In2MoO6 (P42/mnm), Mg on In's site
functional: ML-r2SCAN with HSE06 band edges
remark: further charges may be stable
(0/-) charge transition level above the VBM: 0.7 eV

Mn2O3(1 1 0) surface (Fdd2, No. 43)
functional: an ML model of the study of adsorption in HSE06 (starting from r2SCAN's structures)
OH adsorption energy (HSE06): 0.8 eV

TiGa3 on Si(110), with In segregation
functional: ML-r2SCAN meta-GGA
interfacial energy: 1.0 J/m2

PaPb2K3S6 (C2/m, No. 12)
functional: ML-r2SCAN+rVV10
electron effective mass: 22 mₑ

AlGaNb4 (P4/mcc, No. 124)
functional: ML-r2SCAN meta-GGA
formation energy: -0.3 eV/atom

bilayer NbRuTe4
functional: ML-r2SCAN+rVV10
remark: this method failed a lab check
ideal work of separation: 0.37 J/m2

In11Mn4 (P-1, No. 2)
functional: ML-r2SCAN meta-GGA
estimated band gap Eg: 0.0 eV

YSiTaON glass (25.6 at.% Y, 11.2 at.% Si, 3.2 at.% Ta, 42 at.% O and 18 at.% N)
functional: ML-HSE06 hybrid DFT
remark: a learned potential made the glass
estimated electronic band gap taking tail states into account: 4.0 eV

Pd2Ga2Al (P-3m1), (10-12) surface
functional: an ML model of the study of adsorption in HSE06+D4 (starting from r2SCAN's structures)
H* adsorption energy ΔE_ads (hybrid DFT, HSE06+D4): -0.1 eV

InV2SrO6(1 0 1) surface (C2, No. 5)
functional: ML-r2SCAN+U
IP: 4.3 eV

SnCuRh2 (Fm-3m, No. 225)
functional: ML-DFT (PBEsol)
G: 74 GPa

S22H10O4 (P-1, No. 2)
functional: ML-r2SCAN+rVV10
electron effective mass: 4 mₑ

Co12Al9Sr2P9 (P1, No. 1)
functional: ML-r2SCAN meta-GGA
G: 96 GPa

amorphous Sb7Zn10Se83
functional: ML-r2SCAN with HSE06's shift
remark: a learned potential made the glass; this method failed a lab check
estimated Tauc band gap: 1.3 eV

InAs/Al0.25Ga0.75P0.6875Sb0.3125 on In0.6875Ga0.3125As(001)
functional: ML-HSE06+SOC
remark: this method failed a lab check
valence band offset Ev(first layer) − Ev(second layer): -0.1 eV

AlZnCuRu (Pmmm, No. 47)
functional: ML-r2SCAN meta-GGA
intraband plasma frequency: 5.3 eV

Pb–Ge–Si–Sb glass (19 at.% Pb, 20 at.% Ge, 43 at.% Si and 18 at.% Sb)
functional: ML-r2SCAN meta-GGA
remark: a learned potential made the glass
zero-frequency dielectric constant: 24

MnP2(1 0 0) surface (P2_1/c, No. 14)
functional: an ML model of the study of adsorption in HSE06+D4 (starting from r2SCAN's structures)
HSE06-D4 adsorption energy of CO: -1.2 eV

Ga4Pd2Y (Pnma, No. 62)
functional: ML-r2SCAN meta-GGA
estimated band gap Eg: 0.0 eV

monolayer PtSe2 on Pd(100)
functional: ML-r2SCAN+rVV10 with HSE06 band edges
remark: this method failed a lab check
ΦBn: 1.1 eV

cubic GeTe(110)/P(010) heterointerface
functional: ML-r2SCAN+rVV10 with HSE06 band edges
valence band offset Ev(film) − Ev(substrate): 0.1 eV

a-Sm0.8Ta0.2O1.7/4H-SiC interface
functional: ML-r2SCAN with hybrid band edges
remark: a learned potential made the glass; this method failed a lab check; 4f levels left out
conduction band offset Ec(insulator) − Ec(semiconductor): 0.1 eV

CoSi2(111) contact to monolayer WSe2
functional: ML-r2SCAN+rVV10 with HSE06 band edges
remark: this method failed a lab check
ΦBn: 1.5 eV

Ga8Si3Ni4GeO24 (Pna2_1, No. 33)
functional: ML-r2SCAN meta-GGA
estimated band gap Eg: 2.3 eV